ML-r²SCAN gives the interface between crystalline Ti3Mg and a-HfO2 (remark: a learned potential made the glass; this method failed a lab check) a gate electrode EWF of 3.56 eV.